Machine-learning estimates, not calculations

surrogate r2SCAN+rVV10 gives Cu(111) on GaN(11−20) (wurtzite structure) (remark: this method failed its lab check) a work of separation W_sep of 1.77 J m⁻².
surrogate r2SCAN+rVV10 predicts that Ag(001) on a V-ended A15-structured V3Si(001) substrate (remark: this method has passed no lab check, and failed one on pairs that react) has a work of separation W_sep of 2.5 J m⁻².
surrogate r2SCAN+rVV10 gives Tc(10-10) [P63/mmc] on top of RbHoSe2(10-14) [R-3m] (remark: this method failed a lab check: work of separation) a work of separation W_sep of 1.48 J m⁻².
surrogate r2SCAN+rVV10 gives CuS2(110) [Pa-3] on top of Ba2Nb5O9(001) [P4/mmm] a work of separation W_sep of 1.6 J m⁻².
surrogate r2SCAN+rVV10 gives SnO2(110) [P42/mnm] on top of Ca3SnO(110) [Pm-3m] a work of separation W_sep of 2.04 J m⁻².
surrogate r2SCAN+rVV10 predicts that P213 PtAl(111) on P-3m1 SrZn2P2(0001) (remark: this method failed a lab check: work of separation) has a work of separation W_sep of 2.31 J m⁻².
surrogate r2SCAN+rVV10 predicts that Nb2B3(010) [Cmcm] on top of InN(10-10) [P63mc] (remark: this method failed a lab check: work of separation) has a work of separation W_sep of 3.16 J m⁻².
surrogate r2SCAN+rVV10 gives Ni(001) on a MnP-structured NiGe(210) substrate (remark: this method has passed no lab check, and failed one on pairs that react) a work of separation W_sep of 3.32 J m⁻².
surrogate r2SCAN+rVV10 predicts that LaRh(111) [Cmcm] on top of Nb(100) [Im-3m] has a work of separation W_sep of 3.12 J m⁻².
surrogate r2SCAN+rVV10 gives Pd3Sn(111) [Pm-3m] on top of RhSi(111) [P213] a work of separation W_sep of 3.03 J m⁻².
surrogate r2SCAN+rVV10 gives BaGeO3(001) [P212121] on top of BaSiO3(001) [P212121] a work of separation W_sep of 1.21 J m⁻².
surrogate r2SCAN+rVV10 predicts that I4/mmm Gd2BiO2(101) on Cmcm NiB(110) has a work of separation W_sep of 1.71 J m⁻².
surrogate r2SCAN+rVV10 gives Ti2O(0001) [P-3m1] on top of PdTe(0001) [P63/mmc] a work of separation W_sep of 3.88 J m⁻².
surrogate r2SCAN+rVV10 predicts that Ti2N(110) [P42/mnm] on top of InS(101) [Pnnm] (remark: this method failed a lab check: work of separation) has a work of separation W_sep of 3.33 J m⁻².
surrogate r2SCAN+rVV10 predicts that KAlF4(001) [P4/mbm] on top of PbTe(100) [Fm-3m] has a work of separation W_sep of 0.16 J m⁻².
surrogate r2SCAN+rVV10 predicts that YPt3(100) [Pm-3m] on top of CdTe(100) [F-43m] (remark: this method failed a lab check: work of separation) has a work of separation W_sep of 2.14 J m⁻².